Values estimated by a neural network for possibly hypothetical materials (not simulated directly):

cubic LaRh2 (100)/tetragonal AlGaAs2 (100) [zincblende (110)] interface by ML-r2SCAN+rVV10 with HSE06 band edges (remark: this method failed a lab check) -> n-SBH 1.04 eV
Fm-3m TiN(100) on I41/a SrMoO4(112) by ML-r2SCAN+rVV10 with HSE06 band edges (remark: this method failed a lab check) -> n-SBH 0.42 eV